magnesium tungsten oxide in P2/c, Al replacing Mg, growth conditions most conducive to defect formation
functional: ML-r²SCAN with HSE06 band edges
remark: further charges may be stable
formation energy with the Fermi level at midgap: -0.7 eV

glassy 46SnO$_{2}$-31SiO$_{2}$-23ZnO (mol%)
functional: ML-r²SCAN+rVV10
remark: a learned potential made the glass
energy of formation: -2.1 eV per atom

Zr$_{2}$Sb(10$\bar{1}$0) slab in P$\bar{3}$1m
functional: ML-r²SCAN
work function φ: 3.8 eV

amorphous Mo49B22Zr29
functional: ML-r²SCAN
remark: a learned potential made the glass
energy of formation: 0.0 eV per atom

Zn (0001) on a HfSiO$_{4}$ (100) (zircon structure) substrate
functional: ML-r²SCAN+rVV10
remark: this method failed a lab check
ideal work of separation (W$_{sep}$): 0.5 J/m^2

BaAuPtO$_{6}$ in P$\bar{1}$
functional: ML-r²SCAN
remark: without LO-TO splitting
highest optical phonon frequency at Γ: 682 1/cm

SmTi17AlS20 in C2/c, (111) surface
functional: ML-r²SCAN
work function φ: 3.7 eV

Ce$_{3}$Ni$_{6}$Sn$_{2}$(110) slab in Im$\bar{3}$m
functional: an ML model of the study of adsorption in HSE06+D4 (starting from r²SCAN's structures)
energy of adsorption of nitrogen from D4-corrected HSE06: -2.2 eV